# ML estimates (not simulated directly)

Compound  Space group  Theory  Average linear CTE at 300 K (r2SCAN) [ppm/°C]
cubic Cu3Hf  Pm-3n, no. 223  ML-r2SCAN, quasi-harmonic to first order  12.6